# Estimates from a network trained on simulations (not calculations)

BaGd2O4 (Pnma) was studied in ML-r2SCAN+U shifted to the HSE06 gap, where its direct absorption onset at α = 1 μm⁻¹ equals 5.11 eV.
Within ML-r2SCAN shifted to the HSE06 gap, NdO2H2Br (P21/m) is found to have a direct absorption onset at α = 1 μm⁻¹ of 5.88 eV.
SnHfCaRaO6 (F-43m) was studied in ML-r2SCAN shifted to the HSE06 gap, where its direct absorption onset at α = 1 μm⁻¹ equals 5.86 eV.
CoTlF3 (C2/m) was studied in ML-r2SCAN+U shifted to the HSE06 gap, where its direct absorption onset at α = 1 μm⁻¹ equals 4.56 eV.
Sn2MnS3 (Pnma) was studied in ML-r2SCAN+rVV10 shifted to the HSE06 gap, where its direct absorption onset at α = 1 μm⁻¹ equals 1.57 eV.
Within ML-r2SCAN+rVV10 shifted to the HSE06 gap, C14H17N3O4 (P-1) is found to have a direct absorption onset at α = 1 μm⁻¹ of 3.30 eV.
Pa5Y2La3Ba10As20 (P21/c) was studied in ML-r2SCAN+rVV10 shifted to the HSE06 gap, where its direct absorption onset at α = 1 μm⁻¹ equals 1.00 eV.
Within ML-r2SCAN shifted to the HSE06 gap, Mg2RbH3Se2O10 (C2/m) is found to have a direct absorption onset at α = 1 μm⁻¹ of 6.66 eV.
V2O3F (P222) was studied in ML-r2SCAN+U shifted to the HSE06 gap, where its direct absorption onset at α = 1 μm⁻¹ equals 1.82 eV.
Li2Ce2Si2O9 (Pna21) was studied in ML-r2SCAN shifted to the HSE06 gap, where its direct absorption onset at α = 1 μm⁻¹ equals 3.83 eV.
TiCaO3 (Pnma) was studied in ML-r2SCAN shifted to the HSE06 gap, where its direct absorption onset at α = 1 μm⁻¹ equals 4.02 eV.